Estimated by a model fitted to DFT

Formula  Space group  Case  Functional  Result
wurtzite GaN  P63mc  As on Ga's site next to interstitial Be  ML-estimated HSE06  binding energy (positive if they attract) (As_Ga(+2) + Be_i(+2) → As_Ga–Be_i(+4)) -1.85 eV
wurtzite AlN  P63mc  Na-on-Al substitution as a nearest neighbour of Si occupying one N site  surrogate HSE06  energy gain upon Na_Al(+1) + Si_N(+3) → Na_Al–Si_N(+4) 5.8 eV
rhombohedral LaAlO3  -  nearest-neighbor pair of a F atom at an interstitial site and Fe substituting for La  ML-estimated HSE06  binding energy (positive if they attract) (Fe_La(+1) + F_i(0) → Fe_La–F_i(+1)) 0.92 eV
bulk 2H-MoS2  -  nearest-neighbor pair of an yttrium atom occupying a molybdenum site and tantalum substituting for molybdenum  estimated HSE06  neutral-state association energy -0.06 eV
rutile TiO2  P42/mnm  first-neighbour pair formed by P on the Ti sublattice and one Cr atom in an interstitial position  ML-predicted HSE06  stabilization energy of the pair in P_Ti(0) + Cr_i(+1) → P_Ti–Cr_i(+1) 0.62 eV
B4 ZnO  -  complex of Ag in place of one Zn atom and Si replacing an O atom  estimated HSE06  binding energy (positive if they attract) (Fermi level at the valence band's top) 3.39 eV
θ-Al2O3  C2/m  first-neighbour pair formed by substitutional F on the O site and a single Te atom replacing O  ML-estimated HSE06  binding energy with the Fermi level at mid-gap 0.51 eV
β-Ga2O3  -  1NN complex of one H atom in an interstitial position with one N atom in an interstitial position  surrogate HSE06  binding energy, neutral complex from neutral partners 2.8 eV
zinc-blende SiGe  F-43m  N_i-Ni_i pair, an ordered alloy  estimated HSE06  binding energy for all-neutral constituents 0.67 eV
argutite (GeO2)  -  first-neighbour pair formed by La at a site normally held by Ge and Sb occupying one Ge site  estimated HSE06  complex binding energy for total charge +2 -0.08 eV
HfO2  Pca21  F_O-P_Hf complex  ML-predicted HSE06  reaction energy gain for F_O(-1) + P_Hf(-3) → F_O–P_Hf(-4) 1.44 eV
α-quartz SiO2  -  S_O-Cr_i pair  ML-estimated HSE06  binding energy (positive if they attract) (Fermi level at mid-gap) 0.3 eV
HfZrO4  Pc  Hf vacancy paired with the La_Hf substitutional defect at nearest-neighbour distance, an ordered alloy  estimated HSE06  binding energy for La_Hf(0) + v_Hf(0) → La_Hf–v_Hf(0) 1.22 eV
β-Si3N4  -  one La atom in place of a host Si atom directly beside the Te-on-N substitution  estimated HSE06  energy lowering upon pairing, La_Si(-1) + Te_N(+1) → La_Si–Te_N(0) 1.23 eV
crystalline InGaZnO4, with Ga and Zn ordered in rows  -  Al on Zn's site next to Zn on Ga's site  ML-estimated HSE06  energy lowering upon pairing, Al_Zn(+1) + Zn_Ga(0) → Al_Zn–Zn_Ga(+1) 0.1 eV
Si-I  -  1NN complex of an extra Si atom between lattice sites with Cd substituting for Si  estimated HSE06  binding energy (positive if they attract) (between neutral defects) 3.15 eV
bixbyite Y2O3  -  nearest-neighbor pair of a Ti atom occupying an Y site and Hf in place of one Y atom  ML-predicted HSE06  binding energy (positive if they attract) (between neutral defects) 0.62 eV
wurtzite BeO  -  single Ge atom replacing Be and the Cu interstitial on neighbouring sites  ML-HSE06  neutral binding energy 1.63 eV
2H-WSe2  -  F_i defect and Cl substituting for Se on neighbouring sites  ML-predicted HSE06  neutral-state association energy 1.95 eV
bixbyite In2O3  -  C occupying one O site immediately neighbouring Sc at a site normally held by In  ML-predicted HSE06  binding energy (Fermi level at the conduction band's bottom) 0.21 eV
germanium  -  1NN complex of substitutional Ag on the Ge site with the Cl interstitial  ML-estimated HSE06  binding energy with the Fermi level at mid-gap 1.02 eV
rutile SnO2  -  1NN complex of a single Hf atom replacing Sn with the N_O substitutional defect  ML-predicted HSE06  binding energy (positive if they attract) (Hf_Sn(0) + N_O(-1) → Hf_Sn–N_O(-1)) -0.13 eV
zinc-blende AlAs  -  complex of a Ca_Al substitution and sulfur at an arsenic site  ML-predicted HSE06  equilibrium binding energy at the conduction band's bottom 0.95 eV
zinc-blende GaSb  -  Be occupying one Ga site next to the Cl-on-Sb substitution  ML-predicted HSE06  complex binding energy, Be_Ga(-1) + Cl_Sb(0) → Be_Ga–Cl_Sb(-1) 0.39 eV
4H-SiC  P63mc  one B atom in place of a host Si atom with F occupying one C site as its nearest neighbour  ML-HSE06  fixed-charge binding energy (q = +2) 3.14 eV
bixbyite Sc2O3  -  complex of indium replacing a scandium atom and tungsten in place of one scandium atom  surrogate HSE06  neutral complex dissociation energy 0.09 eV
hexagonal BN  -  substitutional Be on the B sublattice paired with a Cd atom occupying a B site  ML-HSE06  binding energy (positive if they attract) (Fermi level at mid-gap) -0.56 eV
hexagonal La2O3  P-3m1  Be occupying one La site as a nearest neighbour of F substituting for O  estimated HSE06  binding energy (positive if they attract) (between neutral defects) 4.42 eV
zinc-blende InP  F-43m  Ge_In substitutional defect immediately neighbouring the O_i defect  estimated HSE06  energy released by the reaction Ge_In(+1) + O_i(0) → Ge_In–O_i(+1) 0.23 eV
rock-salt MgO  -  complex of P replacing an O atom and Ti in place of one Mg atom  ML-estimated HSE06  energy lowering upon pairing, P_O(-1) + Ti_Mg(0) → P_O–Ti_Mg(-1) 0.63 eV
cubic BAs  -  1NN complex of an interstitial F atom with C occupying one As site  ML-HSE06  pair binding energy for a Fermi level at mid-gap 0.52 eV